Estimates, from a fitted model

Table. ML-estimated band gap [electron volts].
BTe$_{3}$FeO$_{9}$ = 2.76
AlCuP$_{2}$Se$_{6}$ = 2.13
Ag$_{2}$Eu$_{0.8}$In$_{1.2}$Se$_{3}$S = 1.48
OsP$_{1.8}$Ga$_{0.2}$ = 0.87
S$_{4}$Yb$_{2}$Zn = 2.57
Ba1.8Sr0.2GdInSe5 = 2.24
Cu$_{0.99}$Mg$_{0.01}$O = 1.44
Ru$_{2}$Ta$_{2}$PbO$_{11}$ = 1.07
ordered Si$_{0.5}$Sn$_{0.5}$GaO$_{3}$ = 3.73
Bi$_{4}$Mn$_{3}$S$_{9}$ = 0.95
GaNaS$_{2}$ = 3.55
ZnIn3AgSe6 = 1.34
GdSe₂Tl = 1.61
V$_{5}$Pb$_{1.2}$Ni$_{0.8}$O$_{12}$ = 1.17
Ba$_{1.95}$Sr$_{0.05}$NdNbO$_{6}$ = 3.87
PrCu0.75K0.25S2 = 2.09
I$\bar{4}$m2 Y$_{2}$VO$_{8}$Nb = 3.76
PbO1.99S0.01 = 1.61
NaPb$_{0.3}$Ge$_{0.7}$Br$_{3}$ = 2.69
NaYSeO = 3.80
EuAsSe3 = 1.05
RbMn$_{6}$As$_{5.95}$Ba$_{1.05}$O$_{24}$ = 2.19
Re3P7 = 0.61
Pb$_{5}$O$_{10}$P$_{2}$ = 3.77